Values estimated by a neural network (not calculations).

Calculations on Sc2Sr7O10 in C2/m, No. 12 with ML-r2SCAN meta-GGA yield a bulk modulus of 100 GPa.
With ML-HSE06 hybrid DFT, we obtain for Ac on Zn's site in ZnSiAgGeSbS8 in P-1 (remark: further charges may be stable) an E(0/-) - E_VBM of 1.8 eV.
With ML-HSE06 hybrid DFT, we obtain for Mg2Zr2SiBi24O44 in Pnma, No. 62 an estimated energy gap of 3.0 eV.
With ML-r2SCAN+rVV10, we obtain for PdAuGe2Sr4 in I-4, No. 82 (remark: without LO-TO splitting) a highest-frequency Γ mode without LO–TO splitting of 183 cm^-1.